Values estimated by a neural network for real and hypothetical materials (not calculations):

Calculations on rhombohedral Pd<sub>3</sub>Ga<sub>14</sub>ZnMg<sub>6</sub> (space group R-3m) with ML-r2SCAN meta-GGA yield an average speed of sound of 2.17 km/s.

Calculations on hexagonal Sc<sub>8</sub>Se (space group P-62m) with ML-r2SCAN meta-GGA yield an average speed of sound of 3.79 km/s.

With ML-r2SCAN meta-GGA, we obtain for rhombohedral Y<sub>4</sub>BV<sub>3</sub> (space group R-3m) an average speed of sound of 2.89 km/s.

With ML-r2SCAN meta-GGA, we obtain for hexagonal AuNb<sub>4</sub>C<sub>2</sub>S (space group P-6m2) an average speed of sound of 3.66 km/s.

With ML-r2SCAN+rVV10, we obtain for Al7O10 (space group R32) an average speed of sound of 5.88 km/s.

Calculations on orthorhombic Pd<sub>3</sub>Sn<sub>12</sub>Ag<sub>2</sub>Ga<sub>5</sub>Al<sub>4</sub> (space group Imma) with ML-r2SCAN meta-GGA yield an average speed of sound of 1.99 km/s.

With ML-r2SCAN meta-GGA, we obtain for MgAg2CuNb2 (space group P-3m1) an average speed of sound of 2.48 km/s.

With ML-r2SCAN meta-GGA, we obtain for RaCd3S4 (space group Pm-3n) an average speed of sound of 2.00 km/s.

Calculations on tetragonal Ga<sub>2</sub>TiZr<sub>2</sub>Hf (space group P4mm) with ML-r2SCAN meta-GGA yield an average speed of sound of 2.92 km/s.

Calculations on tetragonal AgXe<sub>2</sub>F<sub>10</sub>P (space group I4/mcm) with ML-r2SCAN+rVV10 yield an average speed of sound of 1.78 km/s.

With ML-r2SCAN meta-GGA, we obtain for tetragonal SnIn<sub>2</sub>CdN<sub>4</sub> (space group I-42m) an average speed of sound of 3.12 km/s.

Calculations on IrCoTe4 (space group P2/m, #10) with ML-r2SCAN+rVV10 yield an average speed of sound of 1.77 km/s.

Calculations on tetragonal Pt<sub>4</sub>GaLa<sub>4</sub>Ca<sub>8</sub>Sr<sub>3</sub> (space group P4/mmm) with ML-r2SCAN meta-GGA yield an average speed of sound of 2.00 km/s.

With ML-r2SCAN meta-GGA, we obtain for rhombohedral PtFe<sub>8</sub>Sc<sub>3</sub> (space group R3m) an average speed of sound of 3.38 km/s.

With ML-r2SCAN meta-GGA, we obtain for orthorhombic V<sub>4</sub>W<sub>3</sub>Hf (space group Pmmm) an average speed of sound of 2.57 km/s.

Calculations on BiY2MgS4 (space group P2/m) with ML-r2SCAN meta-GGA yield an average speed of sound of 2.94 km/s.

Calculations on monoclinic Mg<sub>2</sub>Cu<sub>4</sub>La<sub>3</sub> (space group C2/m) with ML-r2SCAN meta-GGA yield an average speed of sound of 1.88 km/s.

With ML-r2SCAN meta-GGA, we obtain for triclinic ZnLiF<sub>5</sub> (space group P-1) an average speed of sound of 2.64 km/s.

Calculations on monoclinic Sn<sub>2</sub>BiAgTe<sub>4</sub> (space group P2/m) with ML-r2SCAN meta-GGA yield an average speed of sound of 1.95 km/s.

With ML-r2SCAN meta-GGA, we obtain for orthorhombic V<sub>5</sub>N (space group Cmmm) an average speed of sound of 4.23 km/s.

Calculations on trigonal Ga<sub>2</sub>Mn<sub>2</sub>MgBa (space group P-3m1) with ML-r2SCAN meta-GGA yield an average speed of sound of 2.82 km/s.

With ML-r2SCAN+rVV10, we obtain for rhombohedral ZrScI<sub>2</sub> (space group R-3m) an average speed of sound of 1.99 km/s.

Calculations on La4CoCr (space group C2/m) with ML-r2SCAN meta-GGA yield an average speed of sound of 1.44 km/s.

Calculations on monoclinic Pb<sub>3</sub>V<sub>2</sub>Mn<sub>3</sub>Se<sub>2</sub>O<sub>16</sub> (space group C2/c) with ML-r2SCAN meta-GGA yield an average speed of sound of 2.54 km/s.